Surrogate-model predictions

α-alumina, pair made of a F interstitial defect and substitutional I on the O site; estimated DFT-HSE06; binding energy Eb (energy cost of separating the pair) for (I_{O}-F_{i}) (q = 0) from I_{O} (q = +1) + F_{i} (q = -1) 1.11 eV
β-silicon nitride, pair made of substitutional In on the Si site and substitutional C on the N site; surrogate DFT-HSE06 (remark: shallow levels aren't counted); E(2+/+) - E_VBM 0.34 eV
4H-silicon carbide in P6_3mc, pair made of a Cr interstitial defect and substitutional Sb on the C site; ML-estimated DFT-HSE06 (remark: shallow levels aren't counted); E(3+/2+) - E_VBM 0.6 eV
tetragonal tin monoxide, pair made of substitutional La on the Sn site and substitutional In on the Sn site; ML-predicted DFT-HSE06; binding energy Eb (energy cost of separating the pair) for (In_{Sn}-La_{Sn}) (q = -2) from In_{Sn} (q = -1) + La_{Sn} (q = -1) -0.13 eV
cubic scandium oxide, pair made of a Be interstitial defect and substitutional Ta on the Sc site; surrogate DFT-HSE06; binding energy Eb (energy cost of separating the pair) for (Ta_{Sc}-Be_{i}) (q = +2) from Ta_{Sc} (q = 0) + Be_{i} (q = +2) 0.66 eV
monoclinic gallium oxide, pair made of a Cu interstitial defect and an O vacancy defect; ML-estimated DFT-HSE06 (remark: shallow levels aren't counted); E(3+/+) - E_VBM 2.17 eV
germanium, pair made of a substitutional Mg dopant and a substitutional Mg dopant; estimated DFT-HSE06 (remark: shallow levels aren't counted); E_CBM - E(-/2-) 0.57 eV
rutile titanium dioxide in P4_2/mnm, pair made of substitutional Mg on the Ti site and substitutional Li on the Ti site; ML-estimated DFT-HSE06; binding energy Eb (energy cost of separating the pair) for (Li_{Ti}-Mg_{Ti}) (q = 0) from Li_{Ti} (q = -1) + Mg_{Ti} (q = 0) + h⁺ 0.74 eV
rhombohedral perovskite lanthanum aluminate, pair made of substitutional Sn on the La site and substitutional C on the La site; ML-estimated DFT-HSE06 (remark: shallow levels aren't counted); E(3+/2+) - E_VBM 0.3 eV
wurtzite GaN in P63mc, B on Ga's site next to Lu on Ga's site; ML-predicted DFT-HSE06; binding energy Eb (energy cost of separating the pair) for n-type limit, EF = Ec 0.3 eV
wurtzite beryllium oxide, pair made of a F interstitial defect and substitutional Mo on the Be site; surrogate DFT-HSE06 (remark: shallow levels aren't counted); E(3-/5-) - E_VBM 8.96 eV
rutile tin dioxide, pair made of substitutional Te on the O site and substitutional Ca on the Sn site; ML-DFT-HSE06 (remark: shallow levels aren't counted); E(4+/2+) - E_VBM 0.96 eV
gallium arsenide, pair made of substitutional Na on the Ga site and substitutional Na on the Ga site; ML-predicted DFT-HSE06 (remark: shallow levels aren't counted); E(-/2-) - E_VBM 0.43 eV
m-hafnium oxide, pair made of a Fe interstitial defect and substitutional Lu on the Hf site; surrogate DFT-HSE06; binding energy Eb (energy cost of separating the pair) for neutral pair from neutral constituents 3.56 eV
m-zirconia, pair made of a Na interstitial defect and substitutional W on the Zr site; ML-estimated DFT-HSE06 (remark: shallow levels aren't counted); E(0/-) - E_VBM 4.99 eV
α-quartz silica, pair made of substitutional Na on the Si site and substitutional Be on the Si site; estimated DFT-HSE06; binding energy Eb (energy cost of separating the pair) for (Be_{Si}-Na_{Si}) (q = +1) from Be_{Si} (q = 0) + Na_{Si} (q = +1) 3.33 eV
SiGe in F-43m, Lu migration by the interstitial mechanism, ordered zinc-blende, charge +3; estimated DFT-HSE06; migration barrier 1.75 eV
2H-tungsten diselenide, pair made of substitutional Si on the W site and substitutional P on the W site; ML-estimated DFT-HSE06; binding energy Eb (energy cost of separating the pair) for neutral pair from neutral constituents 0.32 eV
zinc-blende GaP in F-43m, Mg on Ga's site next to Sb on Ga's site; ML-predicted DFT-HSE06; binding energy Eb (energy cost of separating the pair) for (Mg_{Ga}-Sb_{Ga}) (q = +1) from Mg_{Ga} (q = -1) + Sb_{Ga} (q = +2) 0.67 eV
bixbyite In2O3 in Ia-3, Be on In's site next to C on O's site; surrogate DFT-HSE06; binding energy Eb (energy cost of separating the pair) for (Be_{In}-C_{O}) (q = +3) from Be_{In} (q = -1) + C_{O} (q = +4) 3.05 eV
wurtzite AlN in P63mc, Ti on Al's site next to interstitial Cl; ML-estimated DFT-HSE06 (remark: shallow levels aren't counted); E(0/-) - E_VBM 4.11 eV
C54 titanium disilicide in Fddd, diffusion of the Au_{Ti}-Vac_{Ti} complex; ML-estimated DFT-r2SCAN; migration barrier 4.7 eV
zinc oxide, pair made of a Be interstitial defect and substitutional As on the Zn site; estimated DFT-HSE06; binding energy Eb (energy cost of separating the pair) for neutral pair from neutral constituents 0.24 eV
calcium fluoride in Fm-3m, pair made of a Ni interstitial defect and substitutional Al on the Ca site; estimated DFT-HSE06; binding energy Eb (energy cost of separating the pair) for (Al_{Ca}-Ni_{i}) (q = +3) from Al_{Ca} (q = +1) + Ni_{i} (q = +2) -0.11 eV
zinc-blende boron arsenide in F-43m, Be_{i} migration, doubly positive; ML-predicted DFT-HSE06; migration barrier 0.97 eV
Si2N2O in Cmc21, Ta on Si's site next to interstitial Cl; ML-DFT-HSE06 (remark: shallow levels aren't counted); E(-/2-) - E_VBM 5.38 eV
zinc-blende InP in F-43m, N on P's site next to a vacancy of P; surrogate DFT-HSE06; binding energy Eb (energy cost of separating the pair) for n-type limit, EF = Ec 0.16 eV
alpha-quartz germanium dioxide, pair made of a Li interstitial defect and a H interstitial defect; estimated DFT-HSE06 (remark: shallow levels aren't counted); E(2+/0) - E_VBM 3.53 eV
h-BN in P63/mmc, Cl on N's site next to S on N's site; ML-DFT-HSE06 (remark: shallow levels aren't counted); E(2+/+) - E_VBM 2.66 eV
IGZO in P2/m, pair made of substitutional W on the In site and substitutional Fe on the In site, long-range-ordered alloy; ML-DFT-HSE06; binding energy Eb (energy cost of separating the pair) for neutral pair from neutral constituents 0.8 eV
HfZrO4 in Pc, Ta on Hf's site next to Te on O's site, an ordered alloy; ML-DFT-HSE06 (remark: shallow levels aren't counted); E(+/0) - E_VBM 4.52 eV
cadmium telluride, pair made of a Fe interstitial defect and substitutional Mg on the Cd site; ML-predicted DFT-HSE06 (remark: shallow levels aren't counted); E(2+/+) - E_VBM 0.39 eV